Rough figures, taken from calculations and perturbed at random

alpha-quartz GeO2, Ge-site Hf next to O-site N (Hf_Ge–N_O) | approximate HSE06 (remark: the host may rearrange around Hf_Ge–N_O(+2)) | double donor level (2+/+) above Ev 1.34 eV